Estimates for ideal, clean interfaces

With ML-estimated r2SCAN+rVV10, we obtain for CdTe(110) on top of cubic GaN(100) a work of separation of 1.72 J/m^2.
Calculations on I4/mmm TiAl3(001) on I4/mmm Sr2ZnN2(110) with ML-estimated r2SCAN+rVV10 (remark: this method failed a lab check: work of separation) yield a work of separation of 1.98 J/m^2.
With ML-estimated r2SCAN+rVV10, we obtain for P4/nmm BiOBr(001) on P4mm BaTiO3(100) a work of separation of 0.58 J/m^2.
With ML-estimated r2SCAN+rVV10, we obtain for RbErO2(10-14) on top of HgF2(111) a work of separation of 1.28 J/m^2.
With ML-estimated r2SCAN+rVV10, we obtain for SrHg(100) on top of Co2MnSi(111) a work of separation of 2.57 J/m^2.
With ML-estimated r2SCAN+rVV10, we obtain for Ce(111) on BiOCl(001) (matlockite structure) (remark: this method failed a lab check: a work of adhesion's change between two substrates) a work of separation of 1.02 J/m^2.
With ML-estimated r2SCAN+rVV10, we obtain for Dy(10-11) on top of BeSe(111)A (remark: this method failed a lab check: work of separation) a work of separation of 1.97 J/m^2.
Calculations on YScO3(100) on top of NaMgF3(001) with ML-estimated r2SCAN+rVV10 yield a work of separation of 2.15 J/m^2.
With ML-estimated r2SCAN+rVV10, we obtain for Cu(100) on top of Ti5Se4(110) a work of separation of 1.54 J/m^2.
Calculations on PbS(110) on top of AlP(100) with ML-estimated r2SCAN+rVV10 yield a work of separation of 0.96 J/m^2.
Calculations on Pm-3m CoAl(110) on Pmn21 AgCu2PS4(110) with ML-estimated r2SCAN+rVV10 (remark: this method failed a lab check: work of separation) yield a work of separation of 1.42 J/m^2.
With ML-estimated r2SCAN+rVV10, we obtain for LiGa(100) on top of CoGa3(001) a work of separation of 2.41 J/m^2.
Calculations on Pnma Co2Si(100) on Fm-3m KI(100) with ML-estimated r2SCAN+rVV10 (remark: this method failed a lab check: work of separation) yield a work of separation of 0.74 J/m^2.
With ML-estimated r2SCAN+rVV10, we obtain for Sr(001) on Ni2B(112) (CuAl2 structure) (remark: this method has passed no lab check, and failed one on pairs that react) a work of separation of 2.36 J/m^2.
With ML-estimated r2SCAN+rVV10, we obtain for Si(100) on top of KLaTe2(11-20) a work of separation of 0.93 J/m^2.
With ML-estimated r2SCAN+rVV10, we obtain for Im-3m V(110) on P6/mmm LaGa2(10-12) a work of separation of 3.1 J/m^2.
With ML-estimated r2SCAN+rVV10, we obtain for Ag(100) on top of BaZrO3(110) (remark: this method failed a lab check: work of separation) a work of separation of 0.84 J/m^2.
Calculations on NbB(111) on top of SrMg2Sb2(10-11) with ML-estimated r2SCAN+rVV10 (remark: this method failed a lab check: work of separation) yield a work of separation of 1.71 J/m^2.
Calculations on Tl2O(0001) on top of MgO(100) with ML-estimated r2SCAN+rVV10 yield a work of separation of 0.49 J/m^2.
Calculations on Pm-3m Ba3SnO(100) on C2/m CoGe(001) with ML-estimated r2SCAN+rVV10 yield a work of separation of 2.14 J/m^2.
With ML-estimated r2SCAN+rVV10, we obtain for AgMg(110) deposited on Ga-terminated Ti2GaC(0001) (remark: this method has passed no lab check, and failed one on pairs that react) a work of separation of 2.15 J/m^2.
Calculations on WC(10-10) on top of LaAsTe(100) with ML-estimated r2SCAN+rVV10 (remark: this method failed a lab check: work of separation) yield a work of separation of 1.17 J/m^2.
Calculations on PdSi(101) on top of rhombohedral InSe(0001) with ML-estimated r2SCAN+rVV10 (remark: this method failed a lab check: work of separation) yield a work of separation of 0.58 J/m^2.
Calculations on BiOF(001) on top of CuCl(110) with ML-estimated r2SCAN+rVV10 yield a work of separation of 0.28 J/m^2.